ML estimates for real and hypothetical materials.

1. Cd(0001) on AlF3(11−20) (rhombohedral trifluoride structure): ML-r2SCAN+rVV10 with HSE06 band edges barrier height ΦBn 1.1 eV
2. In(101) on Y2Si2O7(111) (thortveitite structure): ML-r2SCAN+rVV10 with HSE06 band edges barrier height ΦBn 2.3 eV
3. TiN(001)–baddeleyite-structured HfO2(111) interface: ML-r2SCAN+rVV10 with HSE06 band edges barrier height ΦBn 1.0 eV
4. Pt(001)–Y2SiO5(−111) interface: ML-r2SCAN+rVV10 with HSE06 band edges barrier height ΦBn 3.8 eV
5. TiAl(101)–Li2CO3(001) interface: ML-r2SCAN+rVV10 with HSE06 band edges barrier height ΦBn 2.9 eV
6. Al(111) on La2SiO5(100) (X1 oxyorthosilicate structure): ML-r2SCAN+rVV10 with HSE06 band edges barrier height ΦBn 1.9 eV
7. Li(110)–LiF(001) interface: ML-r2SCAN+rVV10 with HSE06 band edges barrier height ΦBn 3.8 eV
8. Ga(010)–bixbyite-structured In2O3(110) interface: ML-r2SCAN+rVV10 with HSE06 band edges barrier height ΦBn -0.4 eV
9. Hf(0001)–LiYF4(112) interface: ML-r2SCAN+rVV10 with HSE06 band edges barrier height ΦBn 3.3 eV
10. La(001)–LaAlO3(10−14) interface: ML-r2SCAN+rVV10 with HSE06 band edges barrier height ΦBn 0.8 eV
11. Ga(010)–GaPO4(01−12) interface: ML-r2SCAN+rVV10 with HSE06 band edges barrier height ΦBn 2.4 eV
12. Cu(001)–ZnTiO3(10−14) interface: ML-r2SCAN+rVV10 with HSE06 band edges barrier height ΦBn 1.3 eV
13. Pd(001)–LaPO4(010) interface: ML-r2SCAN+rVV10 with HSE06 band edges barrier height ΦBn 4.2 eV
14. Cu(111)–tetragonal zirconia-structured ZrO2(001) interface: ML-r2SCAN+rVV10 with HSE06 band edges barrier height ΦBn 1.2 eV
15. V(110)–α-cristobalite-structured SiO2(111) interface: ML-r2SCAN+rVV10 with HSE06 band edges barrier height ΦBn 3.7 eV
16. Ag(111)–LiTaO3(10−10) interface: ML-r2SCAN+rVV10 with HSE06 band edges barrier height ΦBn 1.5 eV